According to ML-r2SCAN+rVV10 shifted to the HSE06 gap, triclinic C10H12O3Cl2 (P1) has a Abbe number of 34.1.
At the ML-r2SCAN+U shifted to the HSE06 gap level, monoclinic Cs4ScAlO5 (P2/c) shows a Abbe number of 35.7.
According to ML-r2SCAN shifted to the HSE06 gap, Ba3P4O13 (P-1) has a Abbe number of 75.
At the ML-r2SCAN+rVV10 shifted to the HSE06 gap level, rhombohedral LiC3O3N3H3Br (R3m) shows a Abbe number of 38.8.
According to ML-r2SCAN shifted to the HSE06 gap, monoclinic K5Hf2CdPbF17 (C2/m) has a Abbe number of 61.5.
At the ML-r2SCAN+rVV10 shifted to the HSE06 gap level, monoclinic Au12H16Br2 (P2_1/c) shows a Abbe number of 7.0.
At the ML-r2SCAN+rVV10 shifted to the HSE06 gap level, monoclinic Ag(NH3)I (P2_1/m) shows a Abbe number of 19.5.
At the ML-r2SCAN+U shifted to the HSE06 gap level, rhombohedral BaSr2Pt3O9 (R-3) shows a Abbe number of 13.3.